Machine-learning estimates, not calculations

Formula & Theory & Remark & Work of separation [J/m²] \\
\hline
cubic AuZn(110) on an orthorhombic Rb2P3(001) substrate & ML-estimated r²SCAN+rVV10 & this method failed a lab check: work of separation & 0.54 \\
hexagonal Ru(10-10) on a hexagonal Ru2B3(10-11) substrate & ML-estimated r²SCAN+rVV10 & - & 5.14 \\
Fm-3m LaS(100) on I4/mcm CuAl2(110) & ML-estimated r²SCAN+rVV10 & - & 1.62 \\
tetragonal MoO2(100) on a triclinic In4Sn3O12(001) substrate & ML-estimated r²SCAN+rVV10 & this method failed a lab check: work of separation & 1.88 \\
interface between Ni(001) and rock salt-structured SrO(110) & ML-estimated r²SCAN+rVV10 & this method failed a lab check: a work of adhesion's change between two substrates & 1.75 \\
D022 NbGa3(001) on a tetragonal Ba2ZnN2(001) substrate & ML-estimated r²SCAN+rVV10 & this method failed a lab check: work of separation & 1.01 \\
tetragonal FePt(001) on a CaCu5-type YCo5(0001) substrate & ML-estimated r²SCAN+rVV10 & - & 4.41 \\
tetragonal CaHCl(001) on a tetragonal BaSrTi2O6(110) [perovskite (100)] substrate & ML-estimated r²SCAN+rVV10 & - & 0.69 \\
hexagonal LiPd(10-10) on a tetragonal PtS(110) substrate & ML-estimated r²SCAN+rVV10 & this method failed a lab check: work of separation & 2.18 \\
Fm-3m PbSe(100) on Pnma ThS2(100) & ML-estimated r²SCAN+rVV10 & - & 0.34 \\
I-43d Y2C3(100) on Ima2 Sr2In2O5(100) & ML-estimated r²SCAN+rVV10 & this method failed a lab check: work of separation & 3.48 \\
cubic BaMoO3(110) on a C15 ScNi2(110) substrate & ML-estimated r²SCAN+rVV10 & - & 2.16 \\
fcc Au(111) on a tetragonal Nb3B2(110) substrate & ML-estimated r²SCAN+rVV10 & - & 4 \\
orthorhombic Ni3B(001) on a monoclinic HfO2(10-1) substrate & ML-estimated r²SCAN+rVV10 & this method failed a lab check: work of separation & 2.06 \\
interface between Hf(0001) and orthorhombic perovskite-structured LaInO3(100) & ML-estimated r²SCAN+rVV10 & this method failed a lab check: a work of adhesion's change between two substrates & 3.87 \\
Fm-3m Cu(110) on Pnnm PtO2(010) & ML-estimated r²SCAN+rVV10 & this method failed a lab check: work of separation & 3.21 \\
hexagonal BaNiO3(10-10) on a cubic GaSb(110) substrate & ML-estimated r²SCAN+rVV10 & - & 0.3 \\
Pm-3m LaSn3(111) on R-3m KErS2(0001) & ML-estimated r²SCAN+rVV10 & this method failed a lab check: work of separation & 0.28 \\
hexagonal K3P(10-10) on a cubic Li2S(110) substrate & ML-estimated r²SCAN+rVV10 & - & 0.39 \\
hexagonal Cr2AlC(0001) on a rhombohedral Zr3O(0001) substrate & ML-estimated r²SCAN+rVV10 & - & 4.82 \\
cubic Ni3Ge(110) on a B2 TiRe(110) substrate & ML-estimated r²SCAN+rVV10 & - & 5.36 \\
cubic Sc3InN(100) on a cubic Nb3Al2C(100) substrate & ML-estimated r²SCAN+rVV10 & - & 3.33 \\
Pm-3m YZn(110) on P4132 Mo3Al2C(110) & ML-estimated r²SCAN+rVV10 & - & 3.53 \\
Fddd TiSi2(010) on Fm-3m Au(110) & ML-estimated r²SCAN+rVV10 & - & 2.59 \\
orthorhombic Ag3Sn(100) on a L12 CuAu3(110) substrate & ML-estimated r²SCAN+rVV10 & - & 2.1 \\
Sc(0001) on MgB2(10−11) (aluminium diboride structure) & ML-estimated r²SCAN+rVV10 & this method has passed no lab check, and failed one on pairs that react & 3.58 \\
cubic RuAl(100) on a rhombohedral RbSmS2(0001) substrate & ML-estimated r²SCAN+rVV10 & this method failed a lab check: work of separation & 0.63 \\
interface between Ni(001) and trigonal boria-structured B2O3(01−11) & ML-estimated r²SCAN+rVV10 & this method failed a lab check: a work of adhesion's change between two substrates & 0.64 \\
interface between Ca(111) and Ti-terminated 211 MAX-structured Ti2GaC(0001) & ML-estimated r²SCAN+rVV10 & this method has passed no lab check, and failed one on pairs that react & 2.13 \\
P-3m1 BaMg2P2(10-11) on Cmce Ba2PdF6(111) & ML-estimated r²SCAN+rVV10 & - & 0.71 \\
cubic TiNiSn(110) on a cubic MgAl2O4(110) substrate & ML-estimated r²SCAN+rVV10 & - & 2.02 \\
I4/mmm ZrAl3(001) on Cmcm LaRh(111) & ML-estimated r²SCAN+rVV10 & - & 3.05 \\